At the ML-DFT (r2SCAN) level, Ge2MgRh4 [R-3m, #166] shows a total magnetic moment per atom of 0.000 Bohr magnetons per atom.
According to ML-r2SCAN+rVV10 shifted to the HSE06 gap, KNdS2 [R-3m] has a static refractive index n(0) of 2.17.
According to ML-r2SCAN+rVV10, F-43m BAs(100) on F-43m InSb(100) has an interface dipole of 0.80 eV.
At the ML-HSE06, of the electrons alone, at long wavelengths level, Hf2O6Zr [C2/m, #12] shows a refraction index of 2.01.
According to ML-DFT (r2SCAN), In9Pd4Sc11 [Cmmm, #65] has a Pugh's ductility index (B/G) of 1.90.
At the ML-DFT (r2SCAN) level, Au6In2Sn [P-1, #2] shows a DOS(EF) of 0.308 per eV per atom.
At the ML-DFT (r2SCAN) level, Cu2F10OsPd [C2/c, #15] shows an energy span of the magnon dispersion of 71 meV.
According to ML-DFT (r2SCAN), LaPd2Zn2 [I4/mmm, #139] has a modulus of hydrostatic compression of 98 GPa.
According to ML-r2SCAN+U, sodium chromite [R-3m, #166] has a largest phonon DOS gap of 8 cm⁻¹.
According to ML-DFT (r2SCAN), CoHfV [Cmcm, #63] has a spin polarization at the Fermi level of 23 %.
At the ML-r2SCAN+U level, Ba3Gd2LaO12W2 [P2_1, #4] shows a ΔE to next VB (same spin) of 0.006 eV.
At the ML-DFT (r2SCAN) level, Al2Nb2Ta [Im-3m, #229] shows a crystal density of 8.08 g/cc.
According to ML-DFT (r2SCAN), ordered PmMg1.5Hg1.5 [R3m, #160] has an ε2 at 1 eV excluding the intraband (Drude) term of 29.8.
According to ML-r2SCAN shifted to the HSE06 gap, CsH9MnNa [Pnma, #62] has a long-wavelength birefringence of 0.0063.
At the ML-r2SCAN+U level, TiBi2O5 [Pmmn] shows an estimated ∂Eg/∂(ln V) of 2.52 eV.
According to ML-r2SCAN+rVV10, TiN(100) on top of TiRe(100) has a contact potential across the interface of -1.70 eV.
At the ML-DFT (r2SCAN) level, GaNScV [P-3m1, #164] shows an ε2 at 1.25 eV excluding the intraband (Drude) term of 27.3.
According to ML-r2SCAN+rVV10, Ge40Os2S3Sn3Te10 [P-4, #81] has a mh (∥ ab) of 0.56 mₑ.
At the ML-DFT (r2SCAN) level, Cd6O25Rh9Y6 [P6_3mc, #186] shows a F_vib including zero-point energy at 600 K of -69 meV atom⁻¹.
According to ML-r2SCAN+U, LiAlCr3VO8 [R3m] has a Young's modulus of elasticity of 223 GPa.
At the ML-DD-r2SCANH with spin-orbit coupling level, Ga4AsP3 [P21] shows an energy by which the lowest direct gap exceeds the band gap with the DD-r2SCANH functional of 0.029 eV.
According to ML-DFT (r2SCAN), Zr2Te3 [Pccn] has a DOS(EF) of 0.365 per eV per atom.
According to ML-r2SCAN+U and HSE06, CaCrLaO6Sn [Pc, #7] has a 12 component of the elastic stiffness tensor in Voigt notation of 126 GPa.
At the ML-r2SCAN+rVV10 level, AsSb3Te6 [P2_1/m, #11] shows a Young's modulus of elasticity of 23.0 GPa.
According to ML-DFT (r2SCAN), Au2GaSc3 [P4/mmm, #123] has an optical reflectivity R at 450 nm of 42.3 %.
According to ML-r2SCAN+rVV10, C10H4F2I2N2 [C2/c, #15] has a cohesive energy Ec of 5.08 eV atom⁻¹.
At the ML-DFT (r2SCAN) level, Ag3Ir2LaNb2Se [Amm2, #38] shows a bare Drude plasma energy of 2.63 eV.
According to ML-DFT (r2SCAN), Zr6Si4B3Ru10W5 [P4/mbm] has an optical reflectivity R at 450 nm of 53.2 %.
At the ML-DFT (r2SCAN) level, calcium gallate [P6_3, #173] shows a hole effective mass along [001] of 4.7 mₑ.
According to ML-hybrid DFT (HSE06), CsFeHO10P3 [C2/c, #15] has an αel of 18.9 Å³ per formula unit.
According to ML-r2SCAN+rVV10, amorphous Hf65Si28Zr7 oxide (remark: a learned potential made the glass) has a ⟨CN_cation⟩ of 5.64.
At the ML-DFT (r2SCAN) level, NOs3Rh [Cmcm, #63] shows a bare Drude plasma energy of 5.08 eV.